Machine-learning estimates, not calculations

hexagonal NbSe2 (0001)/cubic GdSb (100) stack by ML-r2SCAN+rVV10 → work of separation 1.5 J/m²
hexagonal Ru (10-11)/orthorhombic CoB (001) stack by ML-r2SCAN+rVV10 → work of separation 5.12 J/m²
cubic MnS (100)/tetragonal SrMoO4 (112) stack by ML-r2SCAN+rVV10 → work of separation 0.79 J/m²
P-3m1 Ta2C(0001) on Pm-3m NdCd(110) by ML-r2SCAN+rVV10 → work of separation 3.11 J/m²